Estimates, from a fitted model

For each compound: ML-estimated hardness [GPa]; ML-estimated thermal conductivity [W/(m K)]; ML-estimated average volume per atom [Å³/atom]
TiB12: 32.8 48.1 7.5
Cu3Si5: 8.5 18.9 15.3
cubic Sr2LuTaO6 (Fm-3m): 8.4 3.02 13.9
Nd3Bi5O12: 4.46 1.32 16.6
Zn4SiP4: 7.0 4.02 18.5
KBiTe2: 0.73 0.78 36
K4Zn7SbHO11: 3.49 1.74 14.8
Sr3SbAl: 2.28 0.94 35
ErGe8Au3: 3.80 11.9 19.3
Pb0.93Fe0.07Nb1.93Ti0.07Ta0.01O6: 4.62 1.46 13.4
Sm0.9Ca4.1Ge4: 3.78 2.75 26
SbCeSe3: 1.47 0.62 27
Si4N15: 7.3 25.6 13.4
PrSi1.9Os1.1C: 7.2 18.9 15.7
SrZr(VO4)2 (P-1): 5.5 2.90 14.6
CuAl0.6Cr0.4O2: 8.3 4.72 10.5